Surrogate-model predictions

h-boron nitride (P63/mmc, hexagonal), defect pair of lithium at the boron position and the fluorine interstitial | surrogate hybrid DFT (HSE06) | binding energy (positive if they attract) (Li_B(0) + F_i(0) → Li_B–F_i(0)): 3.13 eV
zinc-blende gallium arsenide (F-43m, cubic), defect pair of tungsten at the gallium position and the cobalt interstitial | surrogate hybrid DFT (HSE06) (remark: shallow levels aren't counted) | transition level above valence band (+1/0): 0.9 eV
α-quartz germanium dioxide, defect pair of lithium at the germanium position and the carbon interstitial | ML-estimated hybrid DFT (HSE06) | binding energy (positive if they attract) (Li_Ge(-3) + C_i(+1) → Li_Ge–C_i(-2)): 4.01 eV
germanium-I, defect pair of a substitutional sulfur dopant and a substitutional titanium dopant | ML-predicted hybrid DFT (HSE06) | binding energy (positive if they attract) (S_Ge(+2) + Ti_Ge(0) → S_Ge–Ti_Ge(+2)): 0.53 eV
cubic ceria, defect pair of gallium at the cerium position and the hydrogen interstitial | ML-predicted hybrid DFT (HSE06) | binding energy (positive if they attract) (Ga_Ce(-2) + H_i(0) → Ga_Ce–H_i(-2)): 1.04 eV
monoclinic HZO (Pc, monoclinic), defect pair of beryllium at the zirconium position and yttrium at the zirconium position, ordered mixed crystal | ML-estimated hybrid DFT (HSE06) (remark: shallow levels aren't counted) | transition level above valence band (+1/0): 0.8 eV
monoclinic HfO2 (P21/c), La on Hf's site next to interstitial N | ML-hybrid DFT (HSE06) | binding energy (positive if they attract) (La_Hf(-1) + N_i(-3) → La_Hf–N_i(-4)): -0.17 eV
hafnon (hafnium silicate), defect pair of gallium at the silicon position and an oxygen antisite on the silicon site | ML-predicted hybrid DFT (HSE06) | binding energy (positive if they attract) (Ga_Si(-1) + O_Si(-4) → Ga_Si–O_Si(-5)): -0.99 eV
cubic magnesium oxide (Fm-3m, cubic), defect pair of hafnium at the magnesium position and the nitrogen interstitial | estimated hybrid DFT (HSE06) (remark: shallow levels aren't counted) | transition level below conduction band (+3/+2): 5.44 eV
β-gallium oxide (C2/m, monoclinic), defect pair of chlorine at the oxygen position and the copper interstitial | estimated hybrid DFT (HSE06) | binding energy (positive if they attract) (Cl_O(+1) + Cu_i(+2) → Cl_O–Cu_i(+3)): -0.68 eV
4H-silicon carbide (P63mc, hexagonal), defect pair of potassium at the carbon position and tin at the carbon position | surrogate hybrid DFT (HSE06) | binding energy (positive if they attract) (K_C(+2) + Sn_C(0) → K_C–Sn_C(+2)): 1.21 eV
2H-tungsten disulfide, defect pair of niobium at the tungsten position and the chlorine interstitial | estimated hybrid DFT (HSE06) | binding energy (positive if they attract) (between neutral defects): 1.76 eV
Cu2O (Pn-3m), Sn migration by the interstitial mechanism, cuprite, charge 0 | ML-estimated DFT (r2SCAN) | migration barrier: 0.54 eV
rutile tin dioxide (P42/mnm, tetragonal), defect pair of tungsten at the tin position and the carbon interstitial | ML-predicted hybrid DFT (HSE06) | binding energy (positive if they attract) (W_Sn(+2) + C_i(+4) → W_Sn–C_i(+6)): -2.67 eV
theta-alumina (C2/m, monoclinic), defect pair of iron at the aluminum position and nitrogen at the oxygen position | estimated hybrid DFT (HSE06) (remark: shallow levels aren't counted) | transition level above valence band (+2/+1): 0.59 eV
beta-silicon nitride, defect pair of iodine at the nitrogen position and the hydrogen interstitial | surrogate hybrid DFT (HSE06) (remark: shallow levels aren't counted) | transition level above valence band (+3/+1): 1.59 eV
hexagonal titanium (P63/mmc, hexagonal), diffusion of titanium-site chlorine via titanium vacancies, hcp | estimated DFT (r2SCAN) | migration barrier: 1.02 eV
diamond cubic silicon, defect pair of a lattice vacancy and the nitrogen interstitial | ML-estimated hybrid DFT (HSE06) | binding energy (positive if they attract) (v_Si(-1) + N_i(0) → v_Si–N_i(-1)): 2.76 eV
rhombohedral lanthanum aluminate, defect pair of yttrium at the aluminum position and yttrium at the aluminum position | surrogate hybrid DFT (HSE06) (remark: shallow levels aren't counted) | transition level above valence band (+2/+1): 0.29 eV
bixbyite indium oxide (Ia-3, cubic), defect pair of magnesium at the indium position and the lithium interstitial | ML-predicted hybrid DFT (HSE06) | binding energy (positive if they attract) (between neutral defects): 2.49 eV
cubic yttrium oxide (Ia-3, cubic), boron diffusing interstitially, bixbyite, 3+ charge state | ML-hybrid DFT (HSE06) | migration barrier: 2.09 eV
wurtzite aluminum nitride, defect pair of the carbon interstitial and the hydrogen interstitial | ML-predicted hybrid DFT (HSE06) | binding energy (positive if they attract) (Fermi level at the conduction band's bottom): -0.32 eV
diamond (carbon), defect pair of the beryllium interstitial and the copper interstitial | ML-predicted hybrid DFT (HSE06) | binding energy (positive if they attract) (Be_i(+1) + Cu_i(+1) → Be_i–Cu_i(+2)): -0.73 eV
orthorhombic disilicon dinitride oxide (Cmc21, orthorhombic), defect pair of lutetium at the silicon position and the fluorine interstitial | estimated hybrid DFT (HSE06) | binding energy (positive if they attract) (Fermi level at mid-gap): 0.13 eV
m-zirconia, defect pair of nitrogen at the oxygen position and an oxygen interstitial | ML-estimated hybrid DFT (HSE06) (remark: shallow levels aren't counted) | transition level above valence band (+5/+3): 0.82 eV
trigonal lanthanum oxide (P-3m1, trigonal), diffusion of oxygen-site phosphorus via oxygen vacancies, hexagonal, 1- charge state | surrogate hybrid DFT (HSE06) | migration barrier: 2.94 eV
2H-molybdenum disulfide (P63/mmc, hexagonal), defect pair of gallium at the molybdenum position and magnesium at the molybdenum position | ML-estimated hybrid DFT (HSE06) (remark: shallow levels aren't counted) | transition level above valence band (0/-1): 0.24 eV
zinc-blende gallium antimonide (F-43m, cubic), defect pair of lutetium at the gallium position and tungsten at the gallium position | estimated hybrid DFT (HSE06) (remark: shallow levels aren't counted) | transition level above valence band (+1/0): 0.51 eV
GaP (F-43m), Ta migration by the interstitial mechanism, zinc-blende, charge +3 | ML-predicted DFT (r2SCAN) | migration barrier: 1.77 eV
alpha-quartz silica, defect pair of scandium at the silicon position and zinc at the silicon position | estimated hybrid DFT (HSE06) | binding energy (positive if they attract) (between neutral defects): 1.64 eV
cubic silver (Fm-3m, cubic), diffusion of silver-site gallium via silver vacancies, fcc | estimated DFT (r2SCAN) | migration barrier: 0.55 eV
ZnTe (F-43m), S on Te's site next to Si on Zn's site | surrogate hybrid DFT (HSE06) | binding energy (positive if they attract) (S_Te(0) + Si_Zn(+2) → S_Te–Si_Zn(+2)): 0.11 eV